{"formula": "tetragonal V3Mn4Sb4", "sg": "I-42m", "xc": "ML-r2SCAN", "remark": "probably metallic, and in good metals electrons carry most of the heat", "κ_min [W m-1 K-1]": 0.68}
{"formula": "Ba4Te3F2", "sg": "C2/m", "xc": "ML-HSE06", "predicted Eg (with SOC) [eV]": 2.3}
{"formula": "rhombohedral Na2IrWN2", "sg": "R-3m", "xc": "ML-r2SCAN", "reflection dip wavelength λ_dip [nm]": 549}
{"formula": "rhombohedral Zr2ScIn4C2N3", "sg": "R3", "xc": "ML-r2SCAN", "minimum unscreened plasma frequency [eV]": 1.6}
{"formula": "monoclinic ZnSi4NiPb4O14", "sg": "Cm", "xc": "ML-r2SCAN", "cohesive energy of the solid [eV per atom]": 5.3}
{"formula": "AlB2-type yttrium disilicide (10-10)/wurtz-stannite Cu2CdSiSe4(010) junction", "xc": "ML-r2SCAN+rVV10", "dipole potential step across the interface [eV]": 0.0}
{"formula": "orthorhombic HfMn4Ga5Fe3", "sg": "Imm2", "xc": "ML-r2SCAN", "largest principal plasma frequency [eV]": 2.4}
{"formula": "Ca2Sn3S10O35", "sg": "P21/m", "case": "(001) surface, from the bulk band edges", "xc": "ML-HSE06", "EA [eV]": 3.7}